Surrogate-model predictions for possibly hypothetical materials (not calculations):

ML-r2SCAN predicts that Sr2Rh4AgSn3 [P-4m2] has a ⟨ε_2^inter⟩ (800–2500 nm) of 37.6. ML-r2SCAN predicts that Y2CuS4 [P2_1/m] has a ⟨ε_2^inter⟩ (800–2500 nm) of 0.8. ML-r2SCAN gives Ca2Ti3Au3 [Pmmm] a ⟨ε_2^inter⟩ (800–2500 nm) of 34.8. ML-r2SCAN predicts that Y3Zn7Pd4 [C2/m] has a ⟨ε_2^inter⟩ (800–2500 nm) of 51.1. ML-r2SCAN gives Hf2Zr4Au3N3 [I41/a] a ⟨ε_2^inter⟩ (800–2500 nm) of 35.3. ML-r2SCAN predicts that CaNiGe [C2/m] has a ⟨ε_2^inter⟩ (800–2500 nm) of 26.0. ML-r2SCAN gives KTi3Ga2Mo24S6N36 [C2/m] a ⟨ε_2^inter⟩ (800–2500 nm) of 11.2. ML-r2SCAN predicts that CaAu4F4 [P4_2/nmc] has a ⟨ε_2^inter⟩ (800–2500 nm) of 9.4. ML-r2SCAN predicts that MnRhGa2 [P4/mmm] has a ⟨ε_2^inter⟩ (800–2500 nm) of 25.6. ML-r2SCAN gives Y3Co2Si9 [Immm] a ⟨ε_2^inter⟩ (800–2500 nm) of 33.3. ML-r2SCAN predicts that SrCa2Cu3 [Cmmm] has a ⟨ε_2^inter⟩ (800–2500 nm) of 9.5. ML-r2SCAN predicts that Fe6BeGa [I41/amd] has a ⟨ε_2^inter⟩ (800–2500 nm) of 37.0.